Estimates, from a fitted model

Columns: ML-estimated index of refraction; ML-estimated volume per atom [Å³ per atom]; ML-estimated shear modulus [GPa]; ML-estimated linear thermal expansivity [10⁻⁶/K]; ML-estimated band gap [electron volts]
IClO | 2.23, 24.2, 8.9, 32.1, 2.34
K2NaMnF6 | 1.43, 14.34, 24.1, 23.2, 3.20
Rb0.1Cs0.9MnF3 | 1.52, 16.97, 27.5, 19.8, 7.10
Rb3VO4 | 1.66, 20.2, 11.8, 28.3, 4.04
Cs4Pb3Tc2F24 | 1.58, 18.12, 7.2, 28.9, 2.91
K3AgFeCl6 | 1.67, 26.1, 10.2, 27.5, 2.85
Al0.77Ga0.23N | 2.14, 10.65, 124, 4.0, 5.25
Ge0.93Bi0.07Te | 5.40, 27.6, 20.2, 15.2, 0.61
SrTiGe3O9 | 1.82, 13.48, 45.8, 3.5, 3.88
CaNi(CO3)2 | 1.74, 10.37, 51, 13.3, 4.54
MnTl2O2 | 2.67, 18.89, 15.9, 16.3, 1.68
Ca0.315Ba0.035Pd0.33Zn0.32F2 | 1.53, 13.69, 26.3, 12.4, 3.44
ScIO | 2.17, 22.6, 24.4, 15.2, 3.38
KCaP | 2.44, 30.1, 15.8, 21.1, 1.69
ZnCd3(SeBr2)2 | 2.11, 28.5, 11.2, 18.7, 2.67
Mg0.0526Ba0.0034Zr0.056Al0.888N (P6_3mc, no. 186) | 2.18, 10.84, 107, 4.5, 5.33